According to ML-r²SCAN, amorphous Sr0.51Ta0.32Zr0.17O1.65 (remark: a learned potential made the glass) has a static dielectric constant ε0 of 15.2.
At the ML-r²SCAN level, YHf2Zr6Al3 [P4mm] shows an estimated bandgap energy of 0.00 eV.
According to ML-r²SCAN, KRbPuGa2O6 [R-3m] has an estimated bandgap energy of 1.02 eV.
At the ML-r2SCAN+rVV10 level, Ra7CaTe5F23 [P-1] shows a bulk modulus B0 of 40.1 GPa.
At the ML-r2SCAN+rVV10 level, Cu(001) in contact with LaScO3(100) (remark: this method failed a lab check) shows an ideal work of separation (W_sep) of 1.28 J/m².
According to ML-r²SCAN, V2BN [C2/c] has a bulk modulus B0 of 287 GPa.
According to ML-r2SCAN+rVV10, Pm-3m NdCd(110) on P4mm BaTiO3(100) (remark: this method failed a lab check) has a separation work of 2.30 J/m².
According to ML-r2SCAN+rVV10, Pt(111) in contact with N-terminated Ta2N(0001) (remark: this method failed a lab check) has an ideal work of separation (W_sep) of 2.25 J/m².
According to ML-r2SCAN+rVV10 with HSE06 band edges, the SrSi6N8(010) [Imm2]/BaTiO3(100) [Amm2] heterojunction has a valence band lineup (SrSi6N8 measured from BaTiO3) of 1.74 eV.
At the ML-r²SCAN level, Co13Cu2 [C2/m] shows a formation energy of 0.05 eV/atom.
According to ML-r²SCAN, Ac4Tm3Sc3Re4O24 [I4mm] has a shear modulus of 84 GPa.
According to ML-PBEsol, the (02-21) surface of VCo2Rh [R-3m] has a workfunction of 4.82 eV.